Approximate values from a learned model for real and hypothetical materials (not simulated directly):

a-Al-Y-Hf-Ta-O (cation ratio Al:Y:Hf:Ta = 36:27:26:11) was studied in ML-r2SCAN meta-GGA (remark: a learned potential made the glass), where its static dielectric constant equals 15.8.

Within ML-r2SCAN meta-GGA, amorphous phosphorus-nitrogen-hydrogen (55 at.% P, 8 at.% N and 37 at.% H, density 1.746 g/cm³) (remark: a learned potential made the glass) is found to have a static dielectric constant of 8.1.

Within ML-r2SCAN meta-GGA, amorphous germanium-antimony-tellurium-selenium (15 at.% Ge, 22 at.% Sb, 17 at.% Te and 46 at.% Se) (remark: a learned potential made the glass) is found to have a static dielectric constant of 19.2.

Within ML-r2SCAN meta-GGA, a-Bi-Ta-Sc-O (cation ratio Bi:Ta:Sc = 54:42:4) (remark: a learned potential made the glass) is found to have a static dielectric constant of 25.7.

Within ML-r2SCAN meta-GGA, amorphous B59La24Zr17 oxide (remark: a learned potential made the glass) is found to have a static dielectric constant of 12.2.

amorphous Sc48Sn45Sr7 oxide was studied in ML-r2SCAN meta-GGA (remark: a learned potential made the glass), where its static dielectric constant equals 16.5.

a-Si-Ta-O (cation ratio Si:Ta = 72:28) was studied in ML-r2SCAN meta-GGA (remark: a learned potential made the glass), where its static dielectric constant equals 6.22.

Within ML-r2SCAN meta-GGA, a-IGTO (Sn:In:Ga = 47:34:19) (remark: a learned potential made the glass) is found to have a static dielectric constant of 14.8.